{"formula": "SbPSe3", "sg": "P21/c", "xc": "ML-r²SCAN+rVV10", "predicted band gap [eV]": 1.5}
{"formula": "SnZn16Si15N32", "sg": "No. 1", "xc": "ML-r2SCAN", "predicted band gap [eV]": 3.5}